# Predictions of a model fitted to DFT

formula; functional; Ec − EF at the interface [eV]
CuAu(101) in contact with diamond-type C(110); ML-r2SCAN+rVV10 with HSE06 band edges; 4.0
RuAl(110) on ThO2(110) (fluorite structure); ML-r2SCAN+rVV10 with HSE06 band edges; 2.9
Au(001) in contact with V2O5(001); ML-r2SCAN+rVV10 with HSE06 band edges; 0.6
Au(111) in contact with La2SiO5(−101); ML-r2SCAN+rVV10 with HSE06 band edges; 3.7
Ir(111) on Hf-ended SrHfO3(101) (orthorhombic perovskite structure); ML-r2SCAN+rVV10 with HSE06 band edges; 3.2
AgMg(110) in contact with CdF2(111); ML-r2SCAN+rVV10 with HSE06 band edges; 0.1
Pt(001) in contact with LiTaO3(10−10); ML-r2SCAN+rVV10 with HSE06 band edges; 2.2
Sb(0001) in contact with corundum-type Al2O3(01−12); ML-r2SCAN+rVV10 with HSE06 band edges; 4.7
Re(0001) in contact with ZnO(11−20); ML-r2SCAN+rVV10 with HSE06 band edges; 0.0
Ir(111) in contact with β-gallia-type Ga2O3(010); ML-r2SCAN+rVV10 with HSE06 band edges; 1.4
Os(0001) in contact with YF3(001); ML-r2SCAN+rVV10 with HSE06 band edges; 4.5
Tl(0001) in contact with WO3(010); ML-r2SCAN+rVV10 with HSE06 band edges; 0.1
Y(0001) in contact with LiYF4(112); ML-r2SCAN+rVV10 with HSE06 band edges; 2.6
Al3Sc(111) in contact with LaAlO3(10−14); ML-r2SCAN+rVV10 with HSE06 band edges; 1.1
Pt(001) in contact with La2O3(0001); ML-r2SCAN+rVV10 with HSE06 band edges; 3.0
TiN(001) in contact with CaMoO4(001); ML-r2SCAN+rVV10 with HSE06 band edges; 0.3